Machine-learning estimates, not calculations

formula & case & functional & migration enthalpy [eV] \\
\hline
monoclinic HfO2 & mobile interstitial Si in the -2 charge state & ML-predicted HSE06 & 1.9 \\